# Estimates from a network trained on simulations (not calculations)

According to ML-DFT-r2SCAN, Sc3CoAu (space group Fmmm, No. 69) has a formation energy per atom of -0.41 eV atom⁻¹.
At the ML-DFT-r2SCAN level, Au7Sn6 (space group R-3m) shows a formation energy per atom of -0.03 eV atom⁻¹.
According to ML-DFT-r2SCAN, BaSr3Al4Sn4 (space group Amm2, No. 38) has a formation energy per atom of -0.50 eV atom⁻¹.
According to ML-r²SCAN+U+rVV10, MnW2O7 (space group P21/c) has a formation energy per atom of -2.18 eV atom⁻¹.
At the ML-DFT-r2SCAN level, KLiSeO3·2H2O (space group P1, No. 1) shows a formation energy per atom of -1.34 eV atom⁻¹.
According to ML-DFT-r2SCAN, YSbO3 (space group R-3, No. 148) has a formation energy per atom of -2.59 eV atom⁻¹.
According to ML-DFT-r2SCAN, SmP2O6F (space group P-1, No. 2) has a formation energy per atom of -2.95 eV atom⁻¹.
According to ML-DFT-r2SCAN, Ti4Nb4Ni2Te2HN9 (space group Amm2, No. 38) has a formation energy per atom of -1.17 eV atom⁻¹.